Machine-learning estimates, not calculations

ML-predicted r²SCAN+rVV10 gives B2 NdCd(110) on top of cubic Laves phase MgCu2(100) a work of separation per unit area of 2.14 J m-2. ML-predicted r²SCAN+rVV10 gives D03 LaMg3(100) on top of monoclinic Gd3BiO3(100) (remark: this method failed a lab check: work of separation) a work of separation per unit area of 1.6 J m-2. ML-predicted r²SCAN+rVV10 predicts that Td-TaIrTe4(001) on top of rhombohedral MoB2(10-14) has a work of separation per unit area of 0.87 J m-2. ML-predicted r²SCAN+rVV10 predicts that hexagonal TaB2(0001) on top of rhombohedral Ga2O3(01-12) (remark: this method failed a lab check: work of separation) has a work of separation per unit area of 3.29 J m-2. ML-predicted r²SCAN+rVV10 predicts that I4/m Ti4O5(100) on Cmcm InVO4(010) (remark: this method failed a lab check: work of separation) has a work of separation per unit area of 2.54 J m-2. ML-predicted r²SCAN+rVV10 predicts that P42/n Zr3Si(100) on Pm-3m ErMg(110) has a work of separation per unit area of 2.58 J m-2. ML-predicted r²SCAN+rVV10 predicts that hexagonal V2AlC(0001) on top of trigonal GeO2(10-10) (remark: this method failed a lab check: work of separation) has a work of separation per unit area of 4.27 J m-2. ML-predicted r²SCAN+rVV10 gives body-centered cubic Nb(110) on top of cubic MgAg(100) a work of separation per unit area of 2.63 J m-2.